Output of a DFT surrogate for known or invented materials (not calculations):

Within ML-r²SCAN, the (100) facet of tetragonal LaMn2Ge2H [I4mm] is found to have an E_vac − EF of 3.85 eV. Within ML-r2SCAN+rVV10, Cu and Sb on each other's sites in Ca11Cu3Sb4As5 [Im-3m] (charge: 0) is found to have a ΔE for site exchange of a nearby atom pair of 2.44 eV. monoclinic C4H8N12O6 [P21/c] was studied in ML-r2SCAN+rVV10, where its incompressibility equals 18.5 GPa. Within ML-r2SCAN+rVV10, a-Bi14P3Se83 (remark: a learned potential made the glass) is found to have a tensile modulus of 14.9 GPa. Within ML-r2SCAN with hybrid band edges, the Nb0.6P0.4O2.5/GaN interface (remark: a learned potential made the glass; this method failed a lab check) is found to have a conduction band offset (CBO, barrier for electrons) of 1.25 eV. Within ML-r2SCAN with HSE06 band edges, In incorporated on the Cd sublattice in orthorhombic CdZnO2 [Pna21] (in the growth that favours it most) (remark: further charges may be stable) is found to have a ΔHf (EF = E_VBM + Eg/2) of -1.21 eV. Within ML-HSE06, Pd on O's site in Pb2ZrTiO6 [P4mm] (remark: further charges may be stable) is found to have an E(1+/0) - E_VBM of 2.03 eV. a-As55Pb36Se9 was studied in ML-r2SCAN with HSE06's shift (remark: a learned potential made the glass; this method failed a lab check), where its estimated Tauc band gap equals 0.76 eV. Within ML-r²SCAN, the (121) facet of tetragonal ZrSe2S6 [P42/m] is found to have a surface energy per unit area of 0.15 J m⁻². Within ML-r2SCAN+rVV10 with HSE06 band edges, Pm-3m MgAg(110) on I-42d AgInTe2(110) (remark: this method failed a lab check) is found to have a ΦBn of 0.02 eV. a-Zn0.66P0.34OxNy (N/(N+O) = 0.39) was studied in ML-r2SCAN+rVV10 (remark: a learned potential made the glass), where its E_form equals -1.43 eV/atom. a-Ge22Se78 was studied in ML-HSE06 (remark: a learned potential made the glass), where its estimated band gap excluding tail states equals 2.39 eV. BP (001) covered by NiSi2 was studied in ML-r²SCAN, where its interfacial energy equals 1.06 J m⁻². The (111) facet of orthorhombic EuNiO3 [Pnma] was studied in ML-r²SCAN, where its E_vac − EF equals 5.63 eV. Within ML-r2SCAN, quasi-harmonic to first order, orthorhombic YMg4MnB6N [Cmcm] is found to have a r²SCAN orientation-averaged coefficient of linear thermal expansion at 300 K of 9.7 ppm/K. tetragonal La2Al2Pd2O [I4/mmm] was studied in ML-r²SCAN, where its G equals 33.3 GPa. Within ML-r²SCAN, rhombohedral Sr2YbBiO6 [R-3] is found to have an estimated band gap Eg of 0.78 eV. a-Ca0.71Ga0.18Ta0.11O1.255 was studied in ML-r²SCAN (remark: a learned potential made the glass), where its static k value equals 14.2. Within an ML model of a dielectric-dependent hybrid+SOC, the NaSb0.75Ta0.25O3/BiLu0.75In0.25O3 interface, coherently strained to (001)-oriented Sr0.5Ca0.5HfO3 (remark: this method failed a lab check) is found to have a valence-band offset (NaTa0.25Sb0.75O3 minus BiIn0.25Lu0.75O3) of -1.41 eV. Within ML-r²SCAN, orthorhombic Fe2ZnAl [Pmmm] is found to have an incompressibility of 133 GPa. Within ML-r2SCAN+U, tetragonal SrZn2Sn2O7 [I4/mmm] (remark: without LO-TO splitting) is found to have a highest phonon wavenumber at q = 0 (without LO–TO splitting) of 727 cm^-1. Within ML-r2SCAN+rVV10, tetragonal Y2SiSe [I41/amd] is found to have a plasma frequency ωp of 1.79 eV. The (010) facet of monoclinic K2HgSiTe3O [Pc] was studied in ML-r2SCAN+rVV10, where its surface energy per unit area equals 0.28 J m⁻². a-Hf0.68Sr0.19Si0.08Ta0.05O1.835 was studied in ML-r2SCAN+rVV10 (remark: a learned potential made the glass), where its mass density ρm equals 7.81 g/cc.